Machine-learning estimates, not calculations

formula	space group	case	functional	remark	result
m-zirconium oxide	-	interstitial vanadium atom adjacent to zirconium-site barium	ML-predicted DFT-HSE06	shallow levels aren't counted	transition level above valence band (0/-1) 3.62 eV
monoclinic hafnium dioxide	P21/c	hafnium-site yttrium adjacent to oxygen-site silicon	ML-DFT-HSE06	-	binding energy (positive if they attract) (Si_O(+4) + Y_Hf(-1) → Si_O–Y_Hf(+3)) 1.31 eV
4H-carborundum	-	silicon-site magnesium adjacent to silicon-site fluorine	estimated DFT-HSE06	shallow levels aren't counted	transition level below conduction band (0/-1) 1.69 eV
aluminium nitride (AlN)	-	interstitial chlorine atom adjacent to aluminum-site calcium	ML-predicted DFT-HSE06	shallow levels aren't counted	transition level above valence band (+1/0) 0.69 eV
diamond cubic Si	Fd-3m	Au on Si's site next to Pd on Si's site	ML-estimated DFT-HSE06	shallow levels aren't counted	transition level above valence band (-1/-2) 1.08 eV
θ-aluminium oxide	-	interstitial bismuth (Bi_i) diffusion, triply positive	ML-estimated DFT-HSE06	-	migration barrier 1.65 eV
α-quartz silicon dioxide	-	interstitial beryllium atom adjacent to silicon-site calcium	estimated DFT-HSE06	-	binding energy (positive if they attract) (Fermi level at the valence band's top) 0.76 eV